Estimated by a model fitted to DFT

## Fm-3m Ag(110) on R-3m KLaO2(10-14)
ML-estimated r2SCAN+rVV10 results
remark: this method failed a lab check: work of separation
work of separation per unit area: 0.62 J/m^2

## Pa-3 PtP2(100) on Fm-3m Mg2Sn(111)
ML-estimated r2SCAN+rVV10 results
work of separation per unit area: 1.33 J/m^2

## rubidium tetrafluoroaluminate (100) on a gadolinium niobate (110) substrate
ML-estimated r2SCAN+rVV10 results
work of separation per unit area: 1.1 J/m^2

## hexagonal carbon(0001) on a BaAg2(011) substrate
ML-estimated r2SCAN+rVV10 results
work of separation per unit area: 0.62 J/m^2